Surrogate-model predictions

HfSiO4 (I41/amd), Mn on Si's site next to a vacancy of Si by ML-predicted DFT-HSE06 (remark: shallow levels aren't counted) -> transition level above valence band (-3/-4) 3.29 eV
rutile TiO2 (P42/mnm, tetragonal), (F_{i} + Ge_{Ti}) complex by ML-predicted DFT-HSE06 (remark: shallow levels aren't counted) -> transition level above valence band (0/-1) 0.7 eV
m-ZrO2, (N_{i} + Lu_{Zr}) complex by surrogate DFT-HSE06 (remark: shallow levels aren't counted) -> transition level above valence band (+2/+1) 1.23 eV
α-quartz SiO2 (P3221, trigonal), (O_{i} + Re_{Si}) complex by ML-estimated DFT-HSE06 (remark: shallow levels aren't counted) -> transition level above valence band (0/-1) 4.33 eV
sinoite (Si2N2O), (Y_{Si} + Ta_{Si}) complex by ML-predicted DFT-HSE06 (remark: shallow levels aren't counted) -> transition level above valence band (0/-1) 4.94 eV
4H-SiC, complex of an interstitial vanadium atom and boron at the silicon position by estimated DFT-HSE06 (remark: shallow levels aren't counted) -> transition level above valence band (0/-1) 3.06 eV
beta-Ga2O3, (La_{Ga} + In_{Ga}) complex by ML-DFT-HSE06 (remark: shallow levels aren't counted) -> transition level above valence band (+1/0) 0.57 eV
2H-MoS2 (P63/mmc, hexagonal), (Cl_{i} + Mg_{Mo}) complex by ML-DFT-HSE06 (remark: shallow levels aren't counted) -> transition level above valence band (-1/-2) 0.92 eV